δ-NbN(100) deposited on hexagonal MoTe2(0001) / ML-r2SCAN+rVV10 (remark: this method failed a lab check) / work of separation 0.83 J/m²